Machine-learning estimates, not calculations

Compound, Theory, Separation work [J/m^2]
chalcopyrite MgGeAs₂(001) covered by cubic GaSb(100), ML-estimated r2SCAN+rVV10, 2.48